Rh2CuSi in Fm-3m
functional: ML-r²SCAN
ω_p: 5.40 eV